Wherever a method is named below, the value is a machine-learned estimate of what it would give, not a calculation or measurement. Some random noise has been added.

With the surrogate HSE06 functional, the pair binding energy (neutral charge states, negative if unbound) for the nearest-neighbour pair of substitutional Si on the Ga site and a vacancy left by a missing In atom in InGaZnO4 works out to 2.2 eV.
For reference, the surrogate HSE06 binding energy (cost of moving the two defects far apart, all species neutral) for a pair of adjacent defects in SiGe comprising Se at a site normally held by Ge and substitutional Cd on the Si site is 2.55 eV.
The surrogate r2SCAN value of the bulk-to-interface transfer energy (dopant energy at the best interface site minus that in the semiconductor) for substitutional Zn at an interface site in the CoSi2/Ge(001) stack (remark: an idealized interface) is -0.7 eV.
When one Be atom in place of a host Zn atom as a nearest neighbour of Ta substituting for Zn in ZnTe (F-43m) (remark: all defects neutral) is treated with surrogate HSE06, the defect-defect binding energy is 0.93 eV.
For an extra Au atom between lattice sites at the interface of YZn on Si(110) (remark: an idealized interface), the solute segregation energy (energy with the dopant at its preferred interface site less that with it in the semiconductor) expected from surrogate r2SCAN is about -2.6 eV.
In this work, the attachment energy (one extra neutral interstitial joining a neutral cluster, positive if bound) for the B2V complex in Ge (Fd-3m) with an interstitial Au atom attached at the surrogate HSE06 level is about 4.9 eV.
Question: For ZnO (P63mc) with a single Ru interstitial sitting right next to the Cu_Zn substitutional defect (remark: all defects neutral), what is the defect-defect binding energy in surrogate HSE06? Answer: about 3.12 eV.
The surrogate r2SCAN+rVV10 functional places the relaxed separation energy per unit area for the Sc(0001)/TaN-ended TaN(0001) (ε-TaN structure) stack with N at an areal density of 2.9 nm^-2 between the layers (remark: this method has passed no lab check, and failed one on pairs that react) at 5.6 J/m².
Density functional theory with surrogate HSE06 puts the defect-defect binding energy for a single W interstitial immediately neighbouring a single Cl interstitial in germanium (remark: all defects neutral) at about 0.3 eV.
The value we adopt for the surrogate HSE06 defect binding energy (pair and separate parts all uncharged, positive means bound) of the Fe interstitial directly beside vanadium at a site normally held by Si in SiGe (F-43m) is about 1.7 eV.
What does surrogate r2SCAN give for the segregation energy (minimum dopant energy over interface sites minus its energy within the semiconductor) of Mg on a host lattice site sitting between the HfGe2 film and the Si(001) surface (remark: an idealized interface)? -2.1 eV.
The table lists the surrogate HSE06 binding energy for H at a site normally held by As with substitutional Hf on the Al site as its nearest neighbour in zinc-blende AlAs (remark: all defects neutral) as about 2.2 eV.
